Values estimated by a neural network for possibly hypothetical materials (not calculations):

* magnesium chromium oxide (MgCr₃O₆) (space group Cmmm): ML-DFT (r2SCAN) vibrational free energy (298 K) 56 meV/atom